Estimates from a network trained on simulations for real and hypothetical materials (not calculations)

Crystal	Symmetry	Case	Method	Result
BaAl₄O₇	Pmn2₁, orthorhombic	T = 300 K	ML-r2SCAN meta-GGA	isotopically pure lattice thermal conductivity 2.50 W/(m K)
SnGeTe₂S	P-1, triclinic	-	ML-r2SCAN+rVV10	mean lattice thermal conductivity with one isotope of each element at 300 K by the Boltzmann equation in r2SCAN 0.99 W/(m K)